{"formula": "orthorhombic PbC2O4·2H2O", "sg": "Pnma", "xc": "ML-r2SCAN", "bulk elastic modulus [GPa]": 33.1}
{"formula": "NaAg5In", "sg": "I-4m2", "xc": "ML-r2SCAN", "bulk elastic modulus [GPa]": 71}
{"formula": "ZnBeSe2", "sg": "P-4m2", "xc": "ML-r²SCAN+rVV10", "bulk elastic modulus [GPa]": 74}
{"formula": "orthorhombic MgSc2Mn3Pt4", "sg": "Amm2", "xc": "ML-r2SCAN", "bulk elastic modulus [GPa]": 126}
{"formula": "tetragonal NiTa2Cu5", "sg": "I4/mmm", "xc": "ML-r2SCAN", "bulk elastic modulus [GPa]": 190}
{"formula": "Mn2Be4CoAsO11", "sg": "P-43m", "xc": "ML-r²SCAN+U", "bulk elastic modulus [GPa]": 200}
{"formula": "cubic La4MgRh", "sg": "F-43m", "xc": "ML-r2SCAN", "bulk elastic modulus [GPa]": 41.6}
{"formula": "rhombohedral KBe2(BO3)F2", "sg": "R32", "xc": "ML-r2SCAN", "bulk elastic modulus [GPa]": 60}